formula	symmetry	functional	result
W4Ta2N5	C2/m, no. 12	ML-r2SCAN, quasi-harmonic to first order	mean linear thermal expansion coefficient at 300 K from r2SCAN 4.9 ×10⁻⁶ K⁻¹
Zr3GaC2	P63/mmc	ML-r²SCAN	αV/3 at 300 K 6.8 ×10⁻⁶ K⁻¹